Machine-learning estimates, not calculations

| formula | space group | case | functional | result |
|---|---|---|---|---|
| baddeleyite (ZrO2) | - | defect pair of iodine on the oxygen site and a chromium interstitial | surrogate DFT-HSE06 | binding energy Eb (I_O^1+ + Cr_i^2+ -> (I_O-Cr_i)^3+, energy cost of separating the pair) -0.09 eV |
| anatase TiO2 | I41/amd | defect pair of aluminum on the titanium site and indium on the titanium site | ML-DFT-HSE06 | binding energy Eb (Al_Ti^0 + In_Ti^0 -> (Al_Ti-In_Ti)^0, energy cost of separating the pair) 0.7 eV |
| 2H-MoS2 | P63/mmc | As on S's site next to La on Mo's site | estimated DFT-HSE06 | binding energy Eb (As_S^1- + La_Mo^1- -> (As_S-La_Mo)^2-, energy cost of separating the pair) -0.62 eV |
| rutile SnO2 | - | defect pair of nitrogen on the oxygen site and nitrogen on the oxygen site | ML-predicted DFT-HSE06 | binding energy Eb (N_O^1- + N_O^0 -> (N_O-N_O)^1-, energy cost of separating the pair) 0.2 eV |